Throughout this document, values are a machine-learned model's estimates of what the named functional would produce, not calculations or measurements. Some random noise has been added.

According to ML-estimated r2SCAN, the interface segregation energy (referenced to the dopant inside the semiconductor, negative if the best interface site attracts it) for the RuO2/Si(110) interface with carbon occupying one Si site (remark: an idealized interface) equals about 0.2 eV.
The ML-estimated r2SCAN functional places the bulk-to-interface transfer energy (dopant energy at the best interface site minus that in the semiconductor) for gallium on a host lattice site at the interface that Si(110) forms with HfZn2 (remark: an idealized interface) at -1.17 eV.
Going by ML-estimated r2SCAN, the segregation energy for one tantalum atom in an interstitial position at the interface of SiGe(110) with an overlayer of Cu (fcc) (remark: an idealized interface) should be -2.02 eV.
Note that the ML-estimated r2SCAN solute segregation energy (energy with the dopant at its preferred interface site less that with it in the semiconductor) for the Mo3Si/SiGe(110) heterointerface hosting cobalt at an interstitial site (remark: an idealized interface) is -2.35 eV.
Note on a single manganese interstitial at the TiIr3/Si(100) interface (remark: an idealized interface): dopant segregation energy (positive if the dopant prefers the semiconductor interior to every interface site) with ML-estimated r2SCAN is -3.0 eV.
The ML-estimated r2SCAN result for the segregation energy (dopant energy at the best interface site minus that inside the semiconductor) of a single nickel interstitial at the interface between V2Ga5 and SiGe(100) (remark: an idealized interface) is -1.4 eV.
ML-estimated r2SCAN puts the energy of segregation (dopant at the optimal interface site minus dopant in the semiconductor) for an extra carbon atom between lattice sites at the SiGe(100) face beneath a layer of Sc5Si3 (remark: an idealized interface) at -3.1 eV.
Question: For interstitial platinum at the plane of contact between IrSn2 and Ge(110) (remark: an idealized interface), what is the best-site segregation energy in ML-estimated r2SCAN? Answer: about -1.2 eV.
Entry for beryllium on a host lattice site at the junction of La2O3 and Si(100) (remark: an idealized interface; a learned potential made the glass): ML-estimated r2SCAN segregation energy (minimum dopant energy over interface sites minus its energy within the semiconductor) = -1.1 eV.
